According to ML-r2SCAN+rVV10 with HSE06 band edges, RbBr (100) covered by CdZnTe2 (100) [zincblende (110)] has a VBM of the film relative to the substrate of 2.06 eV.
According to ML-r2SCAN+rVV10 with HSE06 band edges, La2Hf2O7 (110) covered by BaMg2Sb2 (0001) has a VBM of the film relative to the substrate of 3.77 eV.
According to ML-r2SCAN+rVV10 with HSE06 band edges, AgScSe2 (0001) covered by cubic CdS (110) has a VBM of the film relative to the substrate of -1.37 eV.
At the ML-r2SCAN+rVV10 with HSE06 band edges level, KMgF3 (100) covered by CaO2H2 (0001) shows a VBM of the film relative to the substrate of 2.03 eV.
At the ML-r2SCAN+rVV10 with HSE06 band edges level, GaSe (0001) (P6_3/mmc) covered by cubic C (111) shows a VBM of the film relative to the substrate of -0.94 eV.
At the ML-r2SCAN+rVV10 with HSE06 band edges level, PbS (110) covered by K2Pt (110), fit 2 shows a VBM of the film relative to the substrate of -0.60 eV.
At the ML-r2SCAN+rVV10 with HSE06 band edges level, PbS (100) covered by t-HfO2 (100) shows a VBM of the film relative to the substrate of -2.96 eV.
At the ML-r2SCAN+rVV10 with HSE06 band edges level, I4/mmm Sr2TiO4(001) on Cmcm AgCuS(010) shows a VBM of the film relative to the substrate of 0.28 eV.
According to ML-r2SCAN+rVV10 with HSE06 band edges, MgNb2O6 (010) covered by trigonal SiO2 (01-11) has a VBM of the film relative to the substrate of -0.20 eV.
According to ML-r2SCAN+rVV10 with HSE06 band edges, SnO2 (100) covered by ZnSe (100) has a VBM of the film relative to the substrate of 2.78 eV.
According to ML-r2SCAN+rVV10 with HSE06 band edges, InAs (111)A covered by RuGa2 (001), fit 3 has a VBM of the film relative to the substrate of 0.71 eV.
According to ML-r2SCAN+rVV10 with HSE06 band edges, BaSnO3 (100) covered by SrV2O6 (001) has a VBM of the film relative to the substrate of -0.76 eV.